Calculated results with some random noise added

| Compound | Symmetry | System | Method | Remark | Result |
|---|---|---|---|---|---|
| 4H-SiC | P63mc | N_C substitution beside B on the C site | approximate HSE06 | - | fixed-charge binding energy (q = 0) 0.13 eV |
| monoclinic HfO2 | P21/c | F_i interstitial beside sulfur on the oxygen site | approximate HSE06 | S_O–F_i(+6) can rearrange into a lower defect; S_O–F_i(+6) may not be converged; S_O–F_i can rearrange into a lower defect; S_O(+8) may not be converged; F_i(+1) can rearrange into a lower defect; F_i can rearrange into a lower defect | binding energy when E_F lies at the host's own trapped hole's level 0.68 eV |